Surrogate-model predictions

crystal; space group; case; method; result
silicon; -; silver-phosphorus pair (Ag_Si–P_Si); ML-estimated DFT-HSE06; binding energy Eb ((Ag_Si–P_Si)⁻¹ from Ag_Si⁻² + P_Si⁺¹, positive = bound) 1.43 eV
monoclinic HfO2; P21/c; C on Hf's site next to Lu on Hf's site; ML-predicted DFT-HSE06; binding energy Eb ((C_Hf–Lu_Hf)⁻¹ from C_Hf⁰ + Lu_Hf⁻¹, positive = bound) 0.48 eV
3C-SiC; F-43m; Al on Si's site next to Zn on Si's site; estimated DFT-HSE06; binding energy Eb ((Al_Si–Zn_Si)⁻¹ from Al_Si⁻¹ + Zn_Si⁰, positive = bound) 0.07 eV
theta-alumina; C2/m; niobium-silicon pair (Nb_Al–Si_O); ML-predicted DFT-HSE06; binding energy Eb ((Nb_Al–Si_O)⁻² from Nb_Al⁰ + Si_O⁻², positive = bound) 1.27 eV